- BaIr2O5 (Pmma): ML-DFT (r2SCAN) estimated bandgap energy 0.0 eV
- amorphous SiO2/Ru3Lu interface: ML-DFT (r2SCAN) (remark: a learned potential made the glass) unrelaxed W_sep 1.9 J/m²
- RbTiF3 (Cmcm): ML-DFT (r2SCAN) estimated bandgap energy 0.7 eV
- P-3m1 La2O2S(01-11) on Pna21 BeSiN2(010): ML-r2SCAN+rVV10 with HSE06 band edges barrier height for holes going from La2O2S to BeSiN2 0.0 eV